compound; symmetry; theory; C33 [GPa]
NdCr4Al8; I4/mmm; ML-r2SCAN; 193
DyMoC₂; Pnma; ML-r2SCAN; 361
MgZn2Co8NiO16; C222; ML-r²SCAN+U; 298
Ca₃Hg₂; P4/mbm; ML-r2SCAN; 45
Mn₅HgS; P4/mmm; ML-r2SCAN; 128
Rh4Zn2InGa; P4/mmm; ML-r2SCAN; 282
LaCo₃B₂; P6/mmm; ML-r2SCAN; 323
BaPt₂Ge₂; C2/m; ML-r2SCAN; 86
Na₂Si₂Bi₃Te₅Pt₃; P3̄m1; ML-r2SCAN; 41
Y₅Ni₄; C2/m; ML-r2SCAN; 90
YRu₂GaP; I4mm; ML-r2SCAN; 216
NaZr₃Te₆; P3̄1m; ML-r²SCAN+rVV10; 27
Y₃Mg₂Ag₂Au₄; P3̄m1; ML-r2SCAN; 103
Li₂Sc₂In₉Ga₈; Cmmm; ML-r2SCAN; 84
C₁₂H₈Br₂CrO₄S₈; P1̄; ML-r²SCAN+rVV10; 24
ilmenite-type KSbO₃; -; ML-r2SCAN; 86